a-Ga–Te–Se (34 at.% Ga, 22 at.% Te and 44 at.% Se) by ML-r2SCAN+rVV10 (remark: a learned potential made the glass) → density 4.93 g/cm³
indium aluminum antimonide (InAl₇Sb₈) [Pmn2₁], (101)-oriented surface by ML-r2SCAN+rVV10 → ionization energy 5.03 eV